Output of a DFT surrogate for known or invented materials (not simulated directly)

[ML-r2SCAN] manganese metastannate (R-3, #148), (12-32)-oriented surface: ionization potential = 5.22 eV